# Output of a DFT surrogate for known or invented materials

CaGeO$_{5}$Zr (C2/c, monoclinic); ML-PBE0 (remark: without LO-TO splitting); highest optical phonon frequency at Γ: 867 cm⁻¹